Values estimated by a neural network.

## orthorhombic Ni3CO5 (Cmcm)
ML-r²SCAN+U results
max. atomic moment: 1.7 μB

## tetragonal MgCaSe2 (I-42d)
ML-DD-r²SCANH with spin-orbit coupling results
DD-r²SCANH Eg(min. direct) − Eg(fundamental): 0.01 eV

## tetragonal Pd2CuCd (I4/mmm)
ML-r²SCAN results
absorptive part of the interband relative permittivity at 2 eV: 15

## rhombohedral K6NiF8 (R-3)
ML-r²SCAN+U results
density-of-states mass of conduction electrons: 7 m_e

## NaLiCrO4 (P21/c)
ML-r²SCAN + spin-orbit coupling results
r2SCAN+SOC band gap: 3.2 eV

## orthorhombic Sr4ZrAlGa6 (Cmmm)
ML-r²SCAN results
lightness (L*): 80

## orthorhombic K3AsO4 (Cmc21)
ML-r²SCAN+rVV10 and r²SCAN results
dimensionless Fröhlich hole–phonon coupling constant: 14

## tetragonal La2PtS4 (I4/mmm)
ML-r²SCAN results
Young's modulus (Y): 79 GPa